Formula	Symmetry	Theory	Static dielectric constant
C7H9AgF4O4S2	P-1, no. 2	ML-r2SCAN	4.27
MnNpF6	Fm-3m	ML-PBEsol+U	6.42
Ca10InFe2CoO15	R-3, no. 148	ML-r²SCAN+U and HSE06	15.8
LiMgGaP2	Fdd2, no. 43	ML-r²SCANh	12.6
Li2Ge4O9	P6_3/m, no. 176	ML-r²SCAN0	8.2
ordered Hg0.4Zn0.6Te	P-4m2, no. 115	ML-r²SCAN and r²SCAN+rVV10	14.7
LaScTe2S	Cmc2_1, no. 36	ML-r²SCAN and PBEsol+U	21.9
CsK3Ba4Sc2Nb6O24	R3m, no. 160	ML-PBEsol+U	101